# Output of a DFT surrogate for possibly hypothetical materials

[ML-r²SCAN] Cs4(CN)I3 [Aem2, orthorhombic]: E_form = -1.28 eV per atom
[ML-r2SCAN+rVV10 with HSE06 band edges] YGa2 (0001)/Cu2HgSiTe4 (001) stack (remark: this method failed a lab check): n-type Schottky barrier = 0.36 eV